PdZr2Se6 [C2/m] was studied in ML-r2SCAN+rVV10, where its energy of formation equals -1.09 eV per atom.